Learned estimates of DFT results for materials that may not exist (not calculations):

Ni$_{3}$Co$_{6}$Te$_{4}$S$_{6}$ (space group #166) by ML-r2SCAN -> predicted energy band gap 0.0 eV
C$_{4}$H$_{14}$Cl$_{2}$N$_{2}$NiO$_{6}$ (space group #14) by ML-r2SCAN+U+rVV10 -> effective mass (holes) 8 m0
Ru$_{3}$Sc$_{5}$Ca$_{4}$Sr$_{3}$O$_{22}$ (space group #74) by ML-DD-r2SCANH with spin-orbit coupling -> predicted energy band gap 2.5 eV
bilayer SnS$_{3}$ by ML-r2SCAN+rVV10 (remark: this method failed a lab check) -> work of separation 0.27 J m⁻²
Cu$_{2}$Cd$_{3}$P$_{12}$ (space group #6) by ML-HSE06 -> predicted energy band gap 1.5 eV
Hf$_{5}$Ge$_{3}$(0001) [P6$_{3}$/mcm]/Pr$_{2}$O$_{2}$Te(103) [I4/mmm] by ML-r2SCAN+rVV10 with HSE06 band edges (remark: this method failed a lab check; 4f levels left out) -> electron injection barrier 0.4 eV
AlGaN$_{2}$(10$\bar{1}$0) covered by Er by ML-r2SCAN with HSE06 band edges (remark: this method failed a lab check; 4f levels left out) -> electron injection barrier 1.5 eV
Hg$_{x}$Zn$_{1-x}$Se (x = 0.1875)/AlAs$_{1-x}$Sb$_{x}$ (x = 0.25) heterostructure (substrate: InP(110)) by ML-HSE06 + spin-orbit coupling (remark: this method failed a lab check) -> valence-band offset (Hg$_{0.1875}$Zn$_{0.8125}$Se minus AlAs$_{0.75}$Sb$_{0.25}$) -0.6 eV